Machine-learned estimates follow: all values approximate what the named method would give, and none is a calculation or measurement. Some random noise has been added.

Result for Ir (111)/BaO-terminated BaSnO₃ (001) (cubic perovskite type) with carbon at 0.12 monolayer coverage between film and substrate (remark: not checked against measurements), ML-predicted r2SCAN level, relaxed work of separation (cost per unit area of detaching the film, with the impurity on the more favourable face): about 1.0 J m-2.
When the Pt (001)/IrO₂ (110) (rutile type) interface after the addition of 8.0 atoms/nm² of chlorine (remark: this method has passed no lab check, and failed one on pairs that react) is treated with ML-predicted r2SCAN+rVV10, the work of separation after relaxation is about 0.97 J m-2.
When YTaO₄ (010) (M′-fergusonite type) coated with Cu (111), with manganese at an areal density of 10.2 nm^-2 at the boundary (remark: this method failed a lab check: a work of adhesion's change between two substrates) is treated with ML-predicted r2SCAN+rVV10, the work of separation after relaxation is 1.2 J m-2.
The interfacial work of separation for the Nb (110)/Si-terminated La₂SiO₅ (010) (X1 oxyorthosilicate type) junction incorporating 8.1e14 fluorine atoms per square centimetre (remark: this method failed a lab check: a work of adhesion's change between two substrates), according to ML-predicted r2SCAN+rVV10, is about 1.2 J m-2.
According to ML-predicted r2SCAN+rVV10, the work of separation for Sn (100) bonded to Ta-terminated TaB₂ (0001) (aluminium diboride type) with oxygen at 8.1 atoms per nm² in between (remark: this method has passed no lab check, and failed one on pairs that react) equals 0.7 J m-2.
For the interfacial work of separation (both surfaces relaxed, impurity retained by the one that binds it more strongly) of Hf-terminated HfB₂ (0001) (aluminium diboride type) covered first with boron at 1/2 monolayer coverage and then with TiN (001) (remark: not checked against measurements), ML-predicted r2SCAN yields about 2.43 J m-2.
In this work, the film-substrate work of separation (including relaxation, with the impurity remaining on the surface where it is more stable) for an interface holding a sheet density of 7.0e14 silicon atoms per cm² between Y (0001) and HfO₂ (210) (polar orthorhombic hafnia structure) (remark: this method failed a lab check: a work of adhesion's change between two substrates) at the ML-predicted r2SCAN+rVV10 level is 2.37 J m-2.
Result for the Ti (0001)-on-ScN (001) (rock salt type) interface carrying 1 ML of oxygen (remark: not checked against measurements), ML-predicted r2SCAN level, relaxed interfacial work of separation: 2.2 J m-2.
ML-predicted r2SCAN+rVV10 predicts the separation energy per unit area (after relaxation, impurity kept on the side that minimizes the energy) for Nb (110) on MgO (001) (rock salt type) with boron at a dose of 1.1e15 cm^-2 between them (remark: this method failed a lab check: a work of adhesion's change between two substrates) to be 1.1 J m-2.
Turning to a film of Au (111) on IrO₂ (110) (rutile type) with magnesium at 10.8 atoms per nm² at the interface (remark: this method has passed no lab check, and failed one on pairs that react), the ML-predicted r2SCAN+rVV10 relaxed work of separation (impurity left on the energetically preferred surface) amounts to 3.25 J m-2.
The value we adopt for the ML-predicted r2SCAN+rVV10 separation energy per unit area (after relaxation, impurity kept on the side that minimizes the energy) of a film of Al (001) on TiSi₂ (001) (C49 structure) with oxygen at 6.3 atoms per nm² at the interface (remark: this method has passed no lab check, and failed one on pairs that react) is 1.14 J m-2.
The entry for the CuAu (101)/TiSi (210) (FeB type) stack with 1.0e15 atoms/cm² of sulfur between the layers (remark: this method has passed no lab check, and failed one on pairs that react) records the ML-predicted r2SCAN+rVV10 relaxed adhesion energy (work per area to split the interface, minimized over which surface keeps the impurity) as 0.76 J m-2.
